Estimates from a network trained on simulations for real and hypothetical materials:

[ML-r²SCAN+U] BaLaCrMoO6 in Pc: longitudinal sound speed = 6.53 km/s